Provenance: each value below was estimated by a machine-learned model emulating the named method, and none was calculated or measured. Some random noise has been added.

We consider the Mo(110)/orthorhombic perovskite-type LaScO3(010) interface after the addition of 1.2e15 atoms/cm² of N (remark: this method failed a lab check: a work of adhesion's change between two substrates), for which the ML-r2SCAN+rVV10 relaxed work of separation (cost per unit area of detaching the film, with the impurity on the more favourable face) is 0.9 J/m².
Note on the Cr(110)/sinoite-type Si2N2O(110) boundary decorated with N at 13.2 atoms per nm² (remark: this method failed its lab check): film-substrate work of separation (including relaxation, with the impurity remaining on the surface where it is more stable) with ML-r2SCAN+rVV10 is 1.4 J/m2.
We report the ML-r2SCAN interfacial work of separation for an interface holding a sheet density of 4.1e14 C atoms per cm² between Ir(111) and rock salt-type KCl(001) (remark: not checked against measurements) as 0.1 J/m².
Method: ML-r2SCAN; property: relaxed work of adhesion; structure: the Y(0001)/β-YF3-type YF3(010) interface after the addition of C impurities at 5.4e14 cm⁻² (remark: not checked against measurements); value: 0.7 J/m².
[ML-r2SCAN] The relaxed adhesion energy (work per area to split the interface, minimized over which surface keeps the impurity) for an interface holding 7.2e14 Cl atoms per square centimetre between Ni(111) and monoclinic tungsten trioxide-type WO3(010) (remark: not checked against measurements) is 0.1 J/m².
System: an interface holding 6.8e14 atoms/cm² of S between Ga(010) and W2C(111) (ζ-Fe2N structure) (remark: this method has passed no lab check, and failed one on pairs that react); functional: ML-r2SCAN+rVV10; interfacial work of separation (both surfaces relaxed, impurity retained by the one that binds it more strongly): about 1.2 J/m².
For W(110) in contact with RhSi(001) (FeSi structure) across an interface containing 6.9e14 atoms/cm² of C (remark: not checked against measurements), the ML-r2SCAN relaxed work of separation (impurity left on the energetically preferred surface) is 2.35 J/m2.
With the ML-r2SCAN+rVV10 functional, the relaxed film-substrate work of separation for Hf-ended aluminium diboride-type HfB2(0001) coated with Hf(0001), with 6.7 N atoms per square nanometre at the boundary (remark: this method has passed no lab check, and failed one on pairs that react) works out to 4.7 J/m².
Note on Ir(111)/Pt-ended delafossite-type PtCoO2(0001) with 0.43 ML of S between film and substrate (remark: this method has passed no lab check, and failed one on pairs that react): interfacial work of separation (both surfaces relaxed, impurity retained by the one that binds it more strongly) with ML-r2SCAN+rVV10 is about 2.3 J/m2.
ML-r2SCAN | HfO2(101) (tetragonal zirconia structure) covered first with 6.7 atoms of H per square nanometre and then with Re(0001) (remark: not checked against measurements) | relaxed separation work (lower of the values for leaving the impurity on the film or on the substrate) | 0.54 J/m²
If ML-r2SCAN is used for an overlayer of Cu(111) on zircon-type HfSiO4(101) with 6.9 C atoms per square nanometre at the buried interface (remark: not checked against measurements), the resulting interfacial work of separation is 0.64 J/m2.
Density functional theory with ML-r2SCAN+rVV10 puts the separation energy per unit area (after relaxation, impurity kept on the side that minimizes the energy) for the Au(001)/Si-ended CoSi(111) (FeSi structure) interface with 7.5e14 Cl atoms per square centimetre (remark: this method has passed no lab check, and failed one on pairs that react) at 0.4 J/m2.
Evaluating the work of separation (relaxed, with the impurity staying on whichever surface gives the lower energy) for Ag(001) bonded to V-ended cubic perovskite-type SrVO3(001) with 1.1e15 Cl atoms per square centimetre in between (remark: this method has passed no lab check, and failed one on pairs that react) with ML-r2SCAN+rVV10 gives 1.4 J/m2.
